| crystal | functional | remark | predicted bandgap without tail states [eV] |
|---|---|---|---|
| a-S0.44Te0.34Ge0.12As0.1 | ML-HSE | a learned potential made the glass | 1.90 |